Values estimated by a neural network for possibly hypothetical materials (not calculations).

Within ML-r2SCAN, a neutral S vacancy in Rb3SbS3 (space group P213) is found to have a vacancy-induced Δμ_tot of 0.000 Bohr magnetons.

A Br_Cl center in actinium chloride (AcCl₃) (space group P6₃/m) (in the growth that favours it most) was studied in ML-r2SCAN+rVV10 with HSE06 band edges (remark: further charges may be stable), where its formation energy (charge 0, Fermi level at VBM) equals 0.00 eV.

Within ML-r2SCAN shifted to the HSE06 gap, Li3UAlMoN6 (space group P21) is found to have a direct optical absorption coefficient α at λ = 589 nm of 0.0 per μm.

Within ML-r2SCAN, LaMnNi₅ (space group P4/mmm) is found to have a resistivity–mean free path product (ρλ) of 15.6 ×10⁻¹⁶ Ω m².

Y2PoSe2 (space group Immm) was studied in ML-r2SCAN, where its Debye characteristic temperature equals 216 K.

IO₆VZr (space group P3̄1c) was studied in ML-r2SCAN, where its Debye temperature from the first moment of the phonon density of states equals 690 K.

Tl2Ga4Te9 (space group R3) (at 300 K) was studied in ML-r2SCAN, where its constant-volume volumetric heat capacity ρc_v equals 1.20 MJ/(m³ K).

Within ML-r2SCAN, Ag₃AlBa₄Cu₂Sr₂ (space group Cm) is found to have a transverse sound velocity of 1.34 km s⁻¹.

Within ML-r2SCAN, EuNi5In (space group P321) is found to have a ρλ product along the least favorable axis of 20.1 ×10⁻¹⁶ Ω m².

Within ML-r2SCAN+rVV10, cubic Sc₃InN(111) grown on rhombohedral cesium oxide (101̄4) is found to have an interface dipole Δ of 3.64 eV.

AgMn (space group Pm3̄m) was studied in ML-r2SCAN, where its imaginary part of the dielectric constant due to interband transitions at 1.25 eV equals 13.2.

the Ga₀.₇₅In₀.₂₅As/In₀.₁₂₅Al₀.₅Ga₀.₃₇₅As₀.₂₅Sb₀.₇₅ heterojunction (substrate: In₀.₅Al₀.₅As(001)) was studied in ML-HSE06 with spin–orbit coupling, where its estimated bandgap of In₀.₂₅Ga₀.₇₅As equals 0.63 eV.